Predictions of a model fitted to DFT for real and hypothetical materials (not simulated directly)

| Formula | Symmetry | Case | Functional | Remark | Result |
|---|---|---|---|---|---|
| Tl2GeSe | I-42d | - | ML-r2SCAN meta-GGA | - | isotope-pure κ_ph at T = 300 K, averaged over directions (BTE, r2SCAN) 1.0 W/m-K |
| CaMgO2 | C2/m | Ca vacancy, in the growth that favours it most | ML-r2SCAN with HSE06 band edges | further charges may be stable | defect formation enthalpy with the Fermi energy at midgap -0.3 eV |
| Pb3V2O8 | R-3m | - | ML-HSE06 hybrid DFT | - | optical permittivity ε_opt 4.9 |
| amorphous Si41As59 | - | - | ML-r2SCAN+D3 | a learned potential made the glass | estimated E_g (without band tails) 1.7 eV |
| SO2 | C2/c | interstitial O, in the growth that favours it most | ML-r2SCAN+rVV10 with HSE06 band edges | further charges may be stable | defect formation enthalpy with the Fermi energy at midgap 1.6 eV |
| BaNiTe2Mo3O17 | P63/mmc | - | ML-r2SCAN+U and HSE06 | - | static dielectric constant ε_0 11 |
| K2Ba2O3 (20-1) surface | C2/m | - | ML-r2SCAN meta-GGA | - | ionization potential 2.0 eV |
| Ac7S7OF9 | C2221 | temperature: 300 | ML-r2SCAN meta-GGA | - | isotope-pure κ_ph at T = 300 K, averaged over directions (BTE, r2SCAN) 1.9 W/m-K |
| CsBaAsS4 | Pnma | neutral S vacancy, S-rich | ML-r2SCAN+rVV10 | - | ΔE_f 0.8 eV |
| CaSeO4 | Cmce | - | ML-r2SCAN meta-GGA | - | static dielectric constant ε_0 7 |
| Bi3Se4(0001) (R-3m) on an In2S3(11-23) (R-3c) substrate | - | - | ML-r2SCAN+rVV10 | this method failed a lab check | work of separation (WoS) 0.4 J m-2 |
| Ca2YGe4 | Immm | - | ML-r2SCAN, quasi-harmonic to first order | - | mean linear thermal expansion coefficient at 300 K from r2SCAN 16 10⁻⁶/K |